VO(NO4) (I-42d) by ML-r2SCAN+D4 => shear modulus 14.4 GPa
Ni₂CuZn₉ (P1̄, no. 2), paired Ni-on-Zn and Zn-on-Ni antisites, charge: 0 by ML-r2SCAN => total energy change on exchanging the positions of two nearby atoms 0.01 eV
Lu₆Hf₃N₁₀ (C2/m, no. 12), (100) surface by ML-r2SCAN => valence band maximum below the vacuum level 3.53 eV
Sr3AsSb (P21/c) by ML-r2SCAN+rVV10 => estimated Eg 1.08 eV
C₁₂H₁₄N₂O₃ (P1̄, no. 2) by ML-r2SCAN+rVV10 => me* 6.8 m_e
Ca₂RuO₂Se₂ (C2/m, no. 12), (100) surface, from the bulk band edges by ML-r2SCAN => valence band maximum below the vacuum level 4.29 eV
a-Sc₀.₇Zr₀.₃O₁.₆₅/Ge insulator-semiconductor interface by ML-r2SCAN with hybrid band edges (remark: a learned potential made the glass; this method failed a lab check) => conduction band offset (barrier for electrons) 2.50 eV
Tl(0001) on Mo2C(101) (ζ-Fe2N structure) by ML-r2SCAN+rVV10 (remark: this method failed a lab check) => work of separation (WoS) 1.90 J/m^2
NaSr₅GeSe₅ (P4̄2m, no. 111) by ML-r2SCAN => ε_elec from r2SCAN 5.74
C₁₃H₁₀ClN₃OS (P1̄, no. 2), at T = 300 K by ML-r2SCAN => lattice thermal conductivity without isotope scattering 1.50 W m⁻¹ K⁻¹
In0.25Al0.1875Ga0.5625As/Al0.125Ga0.875As on Ge(110) by ML-HSE06+SOC (remark: this method failed a lab check) => hole barrier from In₀.₂₅Al₀.₁₈₇₅Ga₀.₅₆₂₅As into Al₀.₁₂₅Ga₀.₈₇₅As 0.10 eV
CsAgZnGeP₄ (I4̄, no. 82), temperature: 300 by ML-r2SCAN => κL (avg., isotopically pure, 300 K, r2SCAN-BTE) 1.67 W m⁻¹ K⁻¹
Eu₄Mg₂Co₃CuNi₂Sb₆ (I4/mmm, no. 139) by ML-r2SCAN+rVV10 => estimated Eg 0.00 eV
Li₆Zn₃Ge₄B₂TeO₁₂ (Pc, no. 7), (011) surface by ML-r2SCAN+rVV10 => surface formation energy 0.72 J/m^2
Ra₂LuPaO₆ (R3̄m, no. 166) by ML-PBE0 => static relative permittivity 26.3
Rb₂Fe₂PdO₆ (C2/m, no. 12) by ML-r2SCAN => me* 3.9 m_e
PdSnTe₂ (I4̄2d, no. 122) by ML-r2SCAN+rVV10 => shear modulus 14.0 GPa
F4̄3m AlAs(110)/P4₁2₁2 TeO₂(100) by ML-r2SCAN+rVV10 with HSE06 band edges => hole barrier from AlAs into TeO₂ 1.83 eV
Ca₂PdO₄ (Pbam, no. 55), fluorine substitutional on oxygen (FO) by ML-HSE06 (remark: further charges may be stable) => (+1/0) CTL above the VBM 1.25 eV
ThOsO₃ (R3m, no. 160) by ML-r2SCAN+U and HSE06 => static relative permittivity 21.1
Ti₃Pd₂Fe₄CuSb₅ (Cc, no. 9) by ML-r2SCAN => shear modulus 52 GPa
KMn₂AsS₄ (I4̄2m, no. 121) by ML-r2SCAN => hole effective mass mp* 2.56 m_e
junction between In₀.₉₃₇₅Al₀.₀₆₂₅As₀.₈₇₅Sb₀.₁₂₅ and GaAsSb (87.5% Sb), coherently strained to (001)-oriented GaSb by ML-HSE06+SOC (remark: this method failed a lab check) => electron barrier from In₀.₉₃₇₅Al₀.₀₆₂₅As₀.₈₇₅Sb₀.₁₂₅ into GaAs₀.₁₂₅Sb₀.₈₇₅ 0.63 eV
Pbam Ca₂SnO₄(101) grown on Fm3̄m Au(111) by ML-r2SCAN+rVV10 (remark: this method failed a lab check) => work of interfacial separation 1.05 J/m^2